# A fitted model's guesses (not first-principles results)

[ML-r2SCAN] Ga5CS5 in C2/m: Poisson's ratio ν = 0.233
[ML-r2SCAN] Cu2AuGaSe4 in I-42m: Poisson's ratio ν = 0.426
[ML-r2SCAN] Ca2PtAuGa4 in Amm2: Poisson's ratio ν = 0.274
[ML-r2SCAN] Mg9Zn10Co3Ge3Rh3 in P-3m1: Poisson's ratio ν = 0.273
[ML-r2SCAN] Cu2GaAl2 in P-43m: Poisson's ratio ν = 0.291
[ML-r2SCAN] ScAu2Si2 in I4/mmm: Poisson's ratio ν = 0.366
[ML-r2SCAN] Sc10Ge6CS in P63/mcm: Poisson's ratio ν = 0.205
[ML-r2SCAN+rVV10] K2As2S6 in Immm: Poisson's ratio ν = 0.296
[ML-r2SCAN+rVV10] Rb20Ca2Eu3P10S40 in P1: Poisson's ratio ν = 0.290
[ML-r2SCAN] Zr2YN2 in C2/m: Poisson's ratio ν = 0.240
[ML-r2SCAN] Pd4Ag3Al in I4/mmm: Poisson's ratio ν = 0.368
[ML-r2SCAN] Ca5SiN6 in C2/m: Poisson's ratio ν = 0.250
[ML-r2SCAN] calcium magnesium tungstate (Ca2MgWO6) in P-1: Poisson's ratio ν = 0.270
[ML-r2SCAN+rVV10] La6OAs2Te3 in C2/m: Poisson's ratio ν = 0.274
[ML-r2SCAN] Fe2Ni6Al in Fmmm: Poisson's ratio ν = 0.310
[ML-r2SCAN] VNi3Ir in Cm: Poisson's ratio ν = 0.314
[ML-r2SCAN] Au2Hf3O9 in P21: Poisson's ratio ν = 0.318
[ML-r2SCAN] PaCo2Ni3Ag12 in Cmcm: Poisson's ratio ν = 0.354
[ML-r2SCAN] Nb8Ag in I4/mmm: Poisson's ratio ν = 0.388
[ML-r2SCAN] ZrCrS3 in P21/m: Poisson's ratio ν = 0.249
[ML-r2SCAN] VNi12AuZn2 in I4/mmm: Poisson's ratio ν = 0.310
[ML-r2SCAN] Sr2LuO4 in I4/mmm: Poisson's ratio ν = 0.289
[ML-r2SCAN] Cu3YZn4 in P4/mmm: Poisson's ratio ν = 0.377
[ML-r2SCAN+U] MgFePO4 in Cm: Poisson's ratio ν = 0.314
[ML-r2SCAN+rVV10] SrPdCrY3 in P4/mmm: Poisson's ratio ν = 0.272
[ML-r2SCAN] Ni3Cu4Cd2 in R3m: Poisson's ratio ν = 0.354
[ML-r2SCAN] La3Rh2Pt7 in R-3m: Poisson's ratio ν = 0.343
[ML-r2SCAN+U] ZnNiAl4O8 in R3m: Poisson's ratio ν = 0.315
[ML-r2SCAN] Hf28Sc2C21N15O7 in R-3m: Poisson's ratio ν = 0.260
[ML-r2SCAN] Y4MgSb5 in P4/mmm: Poisson's ratio ν = 0.291
[ML-r2SCAN] Mg2Rh5ZnSi2 in P4/mbm: Poisson's ratio ν = 0.306
[ML-r2SCAN] Ge2Pd5W in Pmm2: Poisson's ratio ν = 0.374